L21 Au₂MnAl was studied in ML-DFT (r2SCAN) (remark: probably metallic, and in good metals electrons carry most of the heat), where its glass limit of κ_lat equals 0.573 W/m·K.